These calculated values have been blurred a little, so none is exact

{"compound": "La2O3", "space_group": "P-3m1", "system": "Zr migration by the vacancy mechanism, hexagonal, on La's site, paired with a vacancy of La, charge -2", "method": "approximate HSE", "ΔEm for migration in the (0 0 1) plane [eV]": 1.72}
{"compound": "ZnO", "space_group": "P63mc", "system": "Li migration by the vacancy mechanism, wurtzite, on Zn's site, paired with a vacancy of Zn, charge -3", "method": "approximate r²SCAN", "remark": "The guest and the vacancy have formal charges of one sign, so they may repel, and be kept together only by the definition", "ΔEm for migration in the (0 0 1) plane [eV]": 0.76}
{"compound": "zinc-blende cadmium(II) telluride", "system": "vacancy–H complex (v_Te–H_i)", "method": "approximate HSE", "(+/-) level's depth below the conduction band minimum [eV]": 0.2}
{"compound": "wurtzite GaN", "space_group": "P63mc", "system": "Mn on Ga's site next to a vacancy of N", "method": "approximate HSE", "binding energy for (Mn_Ga–v_N)^- formed from Mn_Ga^- + v_N^0 (positive means attraction) [eV]": 0.85}
{"compound": "ZB gallium(III) arsenide", "system": "Ga–H complex (Ga_As–H_i)", "method": "approximate HSE", "(+/0) level relative to the valence band maximum [eV]": 0.71}
{"compound": "Ge", "space_group": "Fd-3m", "system": "Mn migration by the interstitial mechanism, diamond-cubic, charge +1, unpaired electrons: 4", "method": "approximate r²SCAN", "remark": "At the lowest form or the saddle a carrier is only weakly bound, and spreads over much of the supercell", "three-dimensional migration energy [eV]": 0.11}
{"compound": "cubic diamond (carbon)", "system": "Si–vacancy pair (Si_C–v_C)", "method": "approximate HSE", "(+/0) level relative to the valence band maximum [eV]": 0.05}
{"compound": "GaSb", "space_group": "F-43m", "system": "H migration by the interstitial mechanism, zinc-blende, charge -1", "method": "approximate HSE", "three-dimensional migration energy [eV]": 0.57}
{"compound": "InGaZnO4 (indium gallium zinc oxide)", "space_group": "P2/m, no. 10", "system": "N–vacancy complex (N_O–v_Zn), ordered alloy", "method": "approximate HSE", "remark": "N_O–v_Zn(-3) can rearrange into a lower defect; N_O–v_Zn can rearrange into a lower defect; at or just beyond a band edge in HSE06", "(2-/3-) level relative to the valence band maximum [eV]": 3}
{"compound": "α-aluminium oxide", "system": "C–Hf complex (C_O–Hf_Al)", "method": "approximate HSE", "remark": "C_O–Hf_Al(-3) has rearranged away from the named sites; the host may rearrange around C_O–Hf_Al(-3)", "binding energy for (C_O–Hf_Al)^3- formed from C_O^2- + Hf_Al^- (positive means attraction) [eV]": 0.03}
{"compound": "bixbyite yttrium(III) oxide", "space_group": "Ia-3, no. 206", "system": "diffusion of interstitial Co, +1 charge state, unpaired electrons: 2", "method": "approximate HSE", "three-dimensional migration energy [eV]": 1.23}
{"compound": "AlAs", "space_group": "F-43m", "system": "Pd migration by the interstitial mechanism, zinc-blende, charge 0", "method": "approximate HSE", "remark": "The lowest form's or the saddle's largest moves, in the smaller cell and then in HSE06, add up to over 0.8 Å, so HSE06's value is less sure", "three-dimensional migration energy [eV]": 0.27}